Estimates from a network trained on simulations for materials that may not exist

BL TaOsTe4; ML-r²SCAN+rVV10 (remark: this method failed a lab check); work of separation 0.36 J/m^2
BL NbOF3; ML-r²SCAN+rVV10 (remark: this method failed a lab check); work of separation 0.34 J/m^2